Properties predicted by machine learning for possibly hypothetical materials:

| compound | symmetry | functional | predicted band gap [eV] |
|---|---|---|---|
| BeCl2 | #115 | ML-HSE06 | 7.18 |
| La12GaSn2VO24 | #148 | ML-HSE06 | 1.98 |